Estimates from a network trained on simulations:

Ga5As3S3 in Pmm2, no. 25 by ML-r2SCAN meta-GGA -> elastic constant C44 33.5 GPa
BaPr2ZnS5 in P2/c, no. 13 by ML-r2SCAN meta-GGA -> elastic constant C44 33.1 GPa